# Output of a DFT surrogate for materials that may not exist

Compound; Method; Remark; Work of separation [J/m²]
double-layer AlGeTe; ML-r2SCAN+rVV10; this method failed a lab check; 0.24
bilayer 1T-Nb2CS2; ML-r2SCAN+rVV10; this method failed a lab check; 0.39